Surrogate-model predictions

ML-HSE06 hybrid DFT run on monoclinic HfO2 in P21/c, vanadium in an interstitial position next to a silicon substitutional on hafnium finished: association energy (Si_Hf× + vanadium_i•• → (Si_Hf–vanadium_i)••, positive means attraction) = 1.26 eV
ML-HSE06 hybrid DFT run on bixbyite Y2O3, copper-tellurium pair (Cu_i–Te_O) finished: association energy (Te_O•• + Cu_i•• → (Te_O–Cu_i)••••, positive means attraction) = -0.67 eV
ML-HSE06 hybrid DFT run on monoclinic ZrO2 in P21/c, tungsten-niobium pair (W_Zr–Nb_Zr) finished: association energy (Nb_Zr• + W_Zr× → (Nb_Zr–W_Zr)•, positive means attraction) = 0.08 eV
ML-estimated HSE06 hybrid DFT run on C in Fd-3m, Sn on C's site next to Ti on C's site finished: association energy (Sn_C× + Ti_C× → (Sn_C–Ti_C)×, positive means attraction) = -1.03 eV
ML-r2SCAN meta-GGA run on ZnSe in F-43m, Co migration by the interstitial mechanism, zinc-blende, charge -1 finished: migration barrier = 0.59 eV
surrogate HSE06 hybrid DFT run on 4H-SiC, niobium-manganese pair (Nb_Si–Mn_Si) finished: association energy (n-type limit, EF = Ec, positive means attraction) = -0.05 eV
ML-HSE06 hybrid DFT run on cubic In2O3, lutetium-calcium pair (Lu_In–Ca_In) finished: association energy (Ca_In× + Lu_In× → (Ca_In–Lu_In)×, positive means attraction) = 0.11 eV
estimated HSE06 hybrid DFT run on ZnTe in F-43m, yttrium-antimony pair (Y_Zn–Sb_Zn) finished: association energy (Sb_Zn′ + Y_Zn• → (Sb_Zn–Y_Zn)×, positive means attraction) = 0.48 eV
ML-HSE06 hybrid DFT run on wurtzite AlN in P63mc, P on N's site next to interstitial Mn finished: association energy (P_N• + Mn_i••• → (P_N–Mn_i)••••, positive means attraction) = 0.07 eV
ML-HSE06 hybrid DFT run on 2H-MoS2 in P63/mmc, carbon-gallium pair (C_i–Ga_Mo) finished: association energy (neutral defects, positive means attraction) = 2.98 eV
ML-predicted HSE06 hybrid DFT run on β-Ga2O3 in C2/m, lithium-boron pair (Li_Ga–B_Ga) (remark: shallow levels aren't counted) finished: (2+/+) defect level below the bottom of the conduction band = 3.63 eV
ML-HSE06 hybrid DFT run on ceria (CeO2), titanium-antimony pair (Ti_Ce–Sb_Ce) finished: association energy (Sb_Ce′ + Ti_Ce× → (Sb_Ce–Ti_Ce)′, positive means attraction) = 0.3 eV
surrogate HSE06 hybrid DFT run on θ-Al2O3, hafnium-silver pair (Hf_Al–Ag_Al) finished: association energy (Ag_Al′′ + Hf_Al• → (Ag_Al–Hf_Al)′, positive means attraction) = 1.23 eV
estimated HSE06 hybrid DFT run on zinc-blende GaP in F-43m, C on P's site next to a vacancy of Ga finished: association energy (C_P′ + v_Ga× → (C_P–v_Ga)′, positive means attraction) = 0.18 eV
estimated HSE06 hybrid DFT run on diamond cubic Si in Fd-3m, Cr on Si's site next to a vacancy of Si finished: association energy (Cr_Si• + v_Si× → (Cr_Si–v_Si)•, positive means attraction) = 1.83 eV
ML-predicted HSE06 hybrid DFT run on InGaZnO4 in P2/m, tin-hafnium pair (Sn_Ga–Hf_Ga), long-range-ordered alloy finished: association energy (n-type limit, EF = Ec, positive means attraction) = -0.26 eV
ML-HSE06 hybrid DFT run on tetragonal rutile SnO2, molybdenum-magnesium pair (Mo_Sn–Mg_Sn) finished: association energy (Mg_Sn′′ + Mo_Sn•• → (Mg_Sn–Mo_Sn)×, positive means attraction) = 2.18 eV
ML-estimated HSE06 hybrid DFT run on WS2 in P63/mmc, Sn migration by the interstitial mechanism, bulk 2H, charge +2 finished: migration barrier = 1.52 eV
ML-HSE06 hybrid DFT run on HfZrO4 in Pc, scandium-calcium pair (Sc_Zr–Ca_Zr), long-range-ordered alloy (remark: shallow levels aren't counted) finished: (−/3−) defect level below the bottom of the conduction band = 4.06 eV
ML-HSE06 hybrid DFT run on zinc-blende GaAs in F-43m, tungsten-iron pair (W_Ga–Fe_Ga) (remark: shallow levels aren't counted) finished: (2+/+) defect level above the top of the valence band = 0.5 eV
estimated HSE06 hybrid DFT run on α-Ge, carbon-carbon pair (C_i–C_Ge) finished: association energy (p-type limit, EF = Ev, positive means attraction) = 1.32 eV
estimated HSE06 hybrid DFT run on rhombohedral LaAlO3 in R-3c, indium-beryllium pair (In_Al–Be_Al) finished: association energy (Be_Al• + In_Al× → (Be_Al–In_Al)•, positive means attraction) = 0.32 eV
ML-predicted HSE06 hybrid DFT run on zinc-blende GaSb in F-43m, vacancy-carbon pair (v_Ga–C_Sb) finished: association energy (neutral defects, positive means attraction) = -0.08 eV
surrogate HSE06 hybrid DFT run on α-quartz GeO2, molybdenum-lithium pair (Mo_Ge–Li_Ge) (remark: shallow levels aren't counted) finished: (2+/+) defect level above the top of the valence band = 0.51 eV